monoclinic Ba2P2S6 (barium hexathiohypodiphosphate) (space group P21/c), O incorporated on the S sublattice, in the growth environment that most promotes this defect by ML-r²SCAN+rVV10 with HSE06 band edges (remark: further charges may be stable) → formation energy with Fermi level at valence band top (charge +1) 0.04 eV
orthorhombic SrNH (strontium imide) (space group Pnma), Gd incorporated on the Sr sublattice, in the growth environment that most promotes this defect by ML-r²SCAN with HSE06 band edges (remark: further charges may be stable) → formation energy with Fermi level at valence band top (charge +1) -1.52 eV
AgZn3GaS5 (space group P1), Fe on Ga's site, in the growth that favours it most by ML-r²SCAN with HSE06 band edges (remark: further charges may be stable) → formation energy with Fermi level at valence band top (charge +1) 0.22 eV
melilite-type Ca2MgGe2O7, Sb incorporated on the Ge sublattice, in the growth environment that most promotes this defect by ML-r²SCAN with HSE06 band edges (remark: further charges may be stable) → formation energy with Fermi level at valence band top (charge +1) -1.92 eV
cubic ordered Hg0.75Cd0.25S (space group P-43m), S-on-Cd antisite, in the growth environment that most promotes this defect by ML-r²SCAN+rVV10 with HSE06 band edges (remark: further charges may be stable) → formation energy with Fermi level at valence band top (charge +1) 1.06 eV
monoclinic Sr2LaAg5S6 (space group C2/m), Y incorporated on the Sr sublattice, in the growth environment that most promotes this defect by ML-r²SCAN with HSE06 band edges (remark: further charges may be stable) → formation energy with Fermi level at valence band top (charge +1) -0.24 eV
monoclinic ScNbO4 (scandium niobate) (space group P2/c), Mg incorporated on the Sc sublattice, in the growth environment that most promotes this defect by ML-r²SCAN with HSE06 band edges (remark: further charges may be stable) → formation energy with Fermi level at valence band top (charge +1) 1.01 eV
orthorhombic Sc3AlO6 (space group Cmc21), native Al interstitial, in the growth environment that most promotes this defect by ML-r²SCAN with HSE06 band edges (remark: further charges may be stable) → formation energy with Fermi level at valence band top (charge +1) 1.04 eV
monoclinic Zn2Sn2AsP3 (space group C2), H in an interstitial position, in the growth environment that most promotes this defect by ML-r²SCAN with HSE06 band edges (remark: further charges may be stable) → formation energy with Fermi level at valence band top (charge +1) 0.81 eV
InGaAs2 (space group I-42d), interstitial H, in the growth that favours it most by ML-r²SCAN+rVV10 with HSE06 band edges (remark: further charges may be stable) → formation energy with Fermi level at valence band top (charge +1) 1.29 eV
monoclinic Mg6OTe5 (space group C2/m), Te-on-O antisite, in the growth environment that most promotes this defect by ML-r²SCAN with HSE06 band edges (remark: further charges may be stable) → formation energy with Fermi level at valence band top (charge +1) 1.76 eV
monoclinic TmNbO4 (thulium niobate) (space group C2/c), Nb-on-Tm antisite, in the growth environment that most promotes this defect by ML-r²SCAN with HSE06 band edges (remark: further charges may be stable) → formation energy with Fermi level at valence band top (charge +1) -2.81 eV
orthorhombic BaRaMo2O8 (space group P2221), native Mo interstitial, in the growth environment that most promotes this defect by ML-r²SCAN with HSE06 band edges (remark: further charges may be stable) → formation energy with Fermi level at valence band top (charge +1) 0.40 eV
CdP2 (space group Pna21), O on P's site, in the growth that favours it most by ML-r²SCAN with HSE06 band edges (remark: further charges may be stable) → formation energy with Fermi level at valence band top (charge +1) 1.25 eV
orthorhombic BaCa2(CO3)2F2 (space group Cmcm), H in an interstitial position, in the growth environment that most promotes this defect by ML-r²SCAN with HSE06 band edges (remark: further charges may be stable) → formation energy with Fermi level at valence band top (charge +1) -1.60 eV
LuNbO3 (space group Ima2), W on Nb's site, in the growth that favours it most by ML-r²SCAN with HSE06 band edges (remark: further charges may be stable) → formation energy with Fermi level at valence band top (charge +1) -0.58 eV